Surrogate-model predictions

compound, space group, system, theory, binding energy for all-neutral constituents [eV]
monoclinic HfO2, P21/c, Se_O-N_i pair, ML-estimated HSE06, 0.36